Machine-learning estimates, not calculations

A pair made of fluorine incorporated on the oxygen sublattice and iron incorporated on the hafnium sublattice in ferroelectric orthorhombic hafnium oxide was studied in surrogate hybrid DFT (HSE06), where its Eb (energy released on pairing) for F_{O} (q = +1) + Fe_{Hf} (q = -1) -> (F_{O}-Fe_{Hf}) (q = 0) equals 0.41 eV.
Li on Ga's site next to Y on Ga's site in CuAu-I ordered InGaAs2 (P-4m2) (an ordered alloy) was studied in estimated hybrid DFT (HSE06), where its Eb (energy released on pairing) for Li_{Ga} (q = 0) + Y_{Ga} (q = 0) -> (Li_{Ga}-Y_{Ga}) (q = 0) equals 0.19 eV.
Within surrogate hybrid DFT (HSE06), a pair made of a hydrogen interstitial defect and a lithium interstitial defect in α-quartz silica (P3_221) is found to have an Eb (energy released on pairing) for Fermi energy at the conduction band edge of -0.13 eV.
A pair made of titanium incorporated on the silicon sublattice and titanium incorporated on the silicon sublattice in 4H-silicon carbide was studied in ML-hybrid DFT (HSE06), where its Eb (energy released on pairing) for Fermi energy at the conduction band edge equals 0.15 eV.
Within estimated hybrid DFT (HSE06), a pair made of manganese incorporated on the hafnium sublattice and scandium incorporated on the hafnium sublattice in monoclinic ordered Hf0.5Zr0.5O2 (Pc) (an ordered alloy) is found to have an Eb (energy released on pairing) for Fermi energy at mid-gap of -0.07 eV.
Within ML-hybrid DFT (HSE06), Fe on Al's site next to N on O's site in α-Al2O3 (R-3c) is found to have an Eb (energy released on pairing) for neutral defects of 0.58 eV.
A pair made of carbon incorporated on the oxygen sublattice and a copper interstitial defect in monoclinic gallium oxide was studied in ML-estimated hybrid DFT (HSE06), where its Eb (energy released on pairing) for neutral defects equals 1.61 eV.
A pair made of gallium incorporated on the aluminum sublattice and a carbon interstitial defect in aluminum nitride was studied in estimated hybrid DFT (HSE06), where its Eb (energy released on pairing) for Fermi energy at the valence band edge equals 0.03 eV.
A pair made of carbon incorporated on the silicon sublattice and manganese incorporated on the silicon sublattice in beta-silicon nitride was studied in estimated hybrid DFT (HSE06), where its Eb (energy released on pairing) for Fermi energy at mid-gap equals 0.71 eV.
Within estimated hybrid DFT (HSE06), Ti on Sn's site next to W on Sn's site in rutile SnO2 (P42/mnm) is found to have an Eb (energy released on pairing) for Ti_{Sn} (q = 0) + W_{Sn} (q = 0) -> (Ti_{Sn}-W_{Sn}) (q = 0) of 0.12 eV.
I on Si's site next to P on Si's site in zinc-blende SiGe (F-43m) (an ordered alloy) was studied in surrogate hybrid DFT (HSE06), where its Eb (energy released on pairing) for Fermi energy at the conduction band edge equals 0.48 eV.
A pair made of an arsenic substitutional and a copper interstitial defect in germanium was studied in ML-predicted hybrid DFT (HSE06), where its Eb (energy released on pairing) for neutral defects equals 0.1 eV.